* cubic barium stannate (100) with an AlB2-type yttrium disilicide (10-10) overlayer: ML-r2SCAN+rVV10 with HSE06 band edges (remark: this method failed a lab check) electron barrier -0.48 eV
* indium monoselenide (0001) (P63/mmc) with a tetragonal tungsten monoboride (001) overlayer: ML-r2SCAN+rVV10 with HSE06 band edges (remark: this method failed a lab check) electron barrier -0.15 eV
* F5KPb2 in I4/mcm: ML-r2SCAN and r2SCAN+rVV10 static permittivity 22.2
* In5Y4 in P-62m: ML-r²SCAN bulk modulus 62 GPa